Output of a DFT surrogate for real and hypothetical materials (not first-principles results):

When ZrCuPdIn (F-43m) is calculated with ML-r2SCAN, the density of states at the Fermi level is 0.363 per eV per atom.
We ran ML-r2SCAN on orthorhombic Mn2Nb10Ga5Ag12 (Cmmm) and found that its density of states at the Fermi level is 0.482 per eV per atom.